Estimates, from a fitted model

# ML-estimated band gap [eV]; ML-estimated bulk modulus B [GPa]; ML-estimated electronic permittivity; ML-estimated heat of formation [eV atom⁻¹]
SnS0.7Se0.3 = 1.02 36.1 15 -0.51
HgHI = 3.21 11.5 5.0 -0.12
Ga3As3Pd = 0.88 74 13 -0.44
CdSiAg$_{2}$S$_{4}$ = 2.72 61 5.5 -0.57
B$_{2}$H$_{5}$P$_{3}$N$_{4}$SCl$_{4}$ = 4.23 11.7 3.2 -0.59
Cu$_{3}$CaO$_{4}$ = 1.03 95 6.8 -1.40
Y$_{0.85}$Sm$_{0.15}$SbPt = 0.17 121 16 -1.29
Cd$_{4}$NaSb$_{3}$ = 0.33 33.5 16 -0.18